VFe11Si4(01-11) slab (R-3m); ML-DFT-PBEsol; surface energy per unit area: 3.06 J m-2
ordered Zr0.75Ti0.25Si(11-1) slab (Pm); ML-DFT-r2SCAN; surface energy per unit area: 1.71 J m-2
Na2SrMg3Al2S8(110) slab (P1); ML-DFT-r2SCAN; surface energy per unit area: 0.52 J m-2
Te2O4(100) slab (I41md); ML-r2SCAN+rVV10; surface energy per unit area: 0.46 J m-2